Neural-network predictions (not simulated directly)

Q: What does ML-DFT-r2SCAN give for As9PO25 (I-4)?
A: The piezoelectric coefficient d33 maximized over crystal orientation is 1.6 pC/N.

Q: What does ML-DFT-r2SCAN give for LaO2 (Pna2_1)?
A: The piezoelectric coefficient d33 maximized over crystal orientation is 3.8 pC/N.

Task: estimate the ML-DFT-r2SCAN result for Ca6CdSe3O16 (Pnc2).
Answer: piezoelectric coefficient d33 maximized over crystal orientation 4.4 pC/N

Q: What does ML-DFT-r2SCAN give for InGe2SbTe6 (R3)?
A: The piezoelectric coefficient d33 maximized over crystal orientation is 17.7 pC/N.